{"formula": "TiMgBr6 (01-12)", "sg": "R-3, rhombohedral", "xc": "ML-r2SCAN meta-GGA", "IP [eV]": 7.36}
{"formula": "Pm-3m YMg(110)/Pnma Fe3C(010) junction", "xc": "ML-r²SCAN+rVV10", "remark": "this method failed a lab check", "ideal work of separation [J m⁻²]": 3.24}
{"formula": "CaAl2Si6O16", "sg": "P1", "case": "Li on Ca's site, in the growth that favours it most", "xc": "ML-r²SCAN with HSE06 band edges", "remark": "further charges may be stable", "ΔHf (EF = E_VBM + Eg/2) [eV]": 0.43}
{"formula": "PtCs3H5", "sg": "P4/mbm, tetragonal", "case": "at a temperature of 300 K", "xc": "ML-r2SCAN meta-GGA", "isotopically pure lattice thermal conductivity [W m-1 K-1]": 0.73}
{"formula": "P-4m2 CdZnTe2(001) [zincblende (100)]/R3m InSe(0001) heterointerface", "xc": "ML-r²SCAN+rVV10 with HSE06 band edges", "VBO (CdZnTe2 − InSe) [eV]": 1.06}
{"formula": "MoNbCo2Ba4O12 (001)", "sg": "Cmmm, orthorhombic", "xc": "ML-r²SCAN+U+rVV10", "IP [eV]": 4.16}
{"formula": "non-crystalline gallium-silicon-tellurium-sulfur (10 at.% Ga, 10 at.% Si, 47 at.% Te and 33 at.% S)", "xc": "ML-r²SCAN+D3", "remark": "a learned potential made the glass", "formation energy per atom (ΔEf) [eV per atom]": -0.27}
{"formula": "Bi3SnSb4", "sg": "Amm2, orthorhombic", "xc": "ML-r²SCAN+rVV10", "rigidity modulus [GPa]": 20.3}